Estimates, from a fitted model

Columns: ML-estimated dielectric constant; ML-estimated bulk modulus [GPa]; ML-estimated volume per atom [Å³]; ML-estimated thermal conductivity [W/(m K)]
MgTiNb2O8: 24.9, 164, 11.31, 2.1
ZrBaSe$_{3}$: 57, 61, 27.6, 0.79
CaSb2O4: 9.5, 36.0, 17.13, 2.4
Sr$_{1.32}$Ba$_{0.68}$YNbCe$_{0.016}$O$_{6.032}$: 34.2, 137, 14.43, 2.0
NiMnO$_{2}$: 15.2, 165, 9.95, 10
VNaMgO$_{4}$: 8.0, 83, 11.96, 3.5
RhBa$_{3}$SmO$_{6}$: 17.0, 108, 16.34, 1.2
PbSn0.83Ti0.17O3: 110, 106, 13.82, 1.9
HfCaF$_{6}$: 4.94, 44.6, 18.38, 4.5
SmS$_{2}$H$_{3}$O$_{9}$: 7.5, 45.2, 11.43, 1.4
MgVF7: 5.3, 23.0, 13.16, 2.7
K2IrO3: 11.3, 58, 16.15, 2.6
YEuO$_{3}$: 18.5, 146, 14.49, 4.5
Ti$_{0.25}$Zr$_{0.25}$Hf$_{0.25}$Sn$_{0.25}$O$_{1.8}$Se$_{0.2}$: 29.3, 147, 13.01, 2.2
AgAsCdO$_{4}$: 9.1, 79, 13.96, 2.1
Pb3FeNb2O9: 72, 113, 13.40, 1.3
MnAu2F8: 5.5, 24.0, 14.23, 1.2
Ba2YbNbPr0.0007Ce0.0173O6.04: 34.5, 138, 14.74, 3.0
Sr3NdNb3O12 [R-3m]: 35.6, 125, 13.70, 1.2
Tl$_{2}$TmPrO$_{6}$: 20.2, 141, 14.36, 1.9
AsGdMnO$_{6}$: 14.4, 159, 11.71, 4.6
Nb$_{3}$YSr$_{3}$O$_{12}$ [R-3]: 34.3, 128, 13.43, 1.2
W$_{6}$Cl$_{2}$Se$_{11}$: 11.7, 43.1, 21.6, 7.2
MnBr$_{2}$O$_{6}$: 7.3, 21.5, 15.12, 2.3